Estimated by a model fitted to DFT

At the ML-estimated r2SCAN+rVV10 level, the Bi (01-12) (R-3m)/Pt3Ge2 (100) (Pnma) interface shows a work of interfacial separation of 1.91 J/m². At the ML-estimated r2SCAN+rVV10 level, the TaIr3 (100) (Pm-3m)/YRh2 (111) (Fd-3m) interface shows a work of interfacial separation of 4.52 J/m². At the ML-estimated r2SCAN+rVV10 level, the IrO2 (110) (P42/mnm)/FeAl3Si2 (001) (Pbcn) interface shows a work of interfacial separation of 4.09 J/m². According to ML-estimated r2SCAN+rVV10, Rh (111) deposited on TiB (210) (remark: this method has passed no lab check, and failed one on pairs that react) has a work of separation (WoS) of 5.39 J/m². At the ML-estimated r2SCAN+rVV10 level, the Ho (0001) (P63/mmc)/CoSi2 (111) (Fm-3m) interface shows a work of interfacial separation of 4.13 J/m². According to ML-estimated r2SCAN+rVV10, Fd-3m SrPd2(110) on Fm-3m Ir(100) has a work of interfacial separation of 3.76 J/m². At the ML-estimated r2SCAN+rVV10 level, the CoSn2 (110) (I4/mcm)/CaI2 (0001) (P-3m1) interface (remark: this method failed a lab check: work of separation) shows a work of interfacial separation of 0.26 J/m². At the ML-estimated r2SCAN+rVV10 level, the RuSb2 (110) (Pnnm)/CuInTe2 (110) (I-42d) interface shows a work of interfacial separation of 0.59 J/m². According to ML-estimated r2SCAN+rVV10, Pm-3m ScRh3(111) on Fm-3m Mg2Sn(111) (remark: this method failed a lab check: work of separation) has a work of interfacial separation of 2.19 J/m². At the ML-estimated r2SCAN+rVV10 level, the YScO3 (100) (Pnma)/Sb2S3 (100) (Pnma) interface shows a work of interfacial separation of 0.57 J/m². At the ML-estimated r2SCAN+rVV10 level, the Ta2N (10-10) (P-31m)/AlTi4N3 (0001) (P63/mmc) interface shows a work of interfacial separation of 4.49 J/m². At the ML-estimated r2SCAN+rVV10 level, Pm-3m PdCu3(111) on F-43m ZnTe(111)B (remark: this method failed a lab check: work of separation) shows a work of interfacial separation of 1.12 J/m². According to ML-estimated r2SCAN+rVV10, the HoTe (100) (Fm-3m)/GaN (100) (F-43m) interface (remark: this method failed a lab check: work of separation) has a work of interfacial separation of 2.71 J/m². According to ML-estimated r2SCAN+rVV10, F-43m BP(110) on F-43m CdTe(100) has a work of interfacial separation of 0.39 J/m². At the ML-estimated r2SCAN+rVV10 level, the GaP (110) (F-43m)/CaGe2O5 (010) (P-1) interface shows a work of interfacial separation of 0.63 J/m². At the ML-estimated r2SCAN+rVV10 level, C2/c Cu6Sn5(100) on Fm-3m BaTe(100) (remark: this method failed a lab check: work of separation) shows a work of interfacial separation of 0.76 J/m².